(001) intermetallic YPt2Ga2 surface [P4/nmm, no. 129] / ML-r2SCAN meta-GGA / E_vac − E_F 3.60 eV